Estimated by a model fitted to DFT

* MgCu2-type ZrW2(110)/cubic HfB12(110): ML-r2SCAN+rVV10 work of separation 6.89 J/m²
* face-centered cubic Au(111)/hexagonal NbAu2(10-10): ML-r2SCAN+rVV10 work of separation 3.9 J/m²
* trigonal Ta2C(0001)/tetragonal BaAl2Te4(100): ML-r2SCAN+rVV10 (remark: this method failed a lab check: work of separation) work of separation 2.02 J/m²
* AlB2-type YbSi2(11-20)/hexagonal NiAs(10-11): ML-r2SCAN+rVV10 work of separation 2.21 J/m²
* hexagonal Ti2InN(10-10)/hexagonal Re(0001): ML-r2SCAN+rVV10 work of separation 2.42 J/m²
* face-centered cubic Th(100)/tetragonal Ta2Se(001): ML-r2SCAN+rVV10 work of separation 1.4 J/m²
* cubic MnSe(100)/rhombohedral NaTmS2(10-14): ML-r2SCAN+rVV10 work of separation 1.18 J/m²
* hexagonal MoP(10-11)/rhombohedral LaAlO3(10-14): ML-r2SCAN+rVV10 (remark: this method failed a lab check: work of separation) work of separation 1.73 J/m²